Estimated by a model fitted to DFT

diamond-cubic germanium, As on a lattice site complexed with a Li interstitial defect by ML-estimated hybrid DFT (HSE06) (remark: shallow levels aren't counted) => trap level E_t − E_v (0/2+) 0.56 eV